Neural-network predictions for possibly hypothetical materials

Formula  Space group  System  Method  Remark  IP [eV]
LiSmO<sub>2</sub>(102) surface  P2<sub>1</sub>/c  from the bulk band edges  ML-HSE06  4f levels left out  5.6
In<sub>2</sub>CuSe<sub>4</sub>(201) surface  C2/m  from the bulk band edges  ML-r2SCAN+rVV10  -  5.7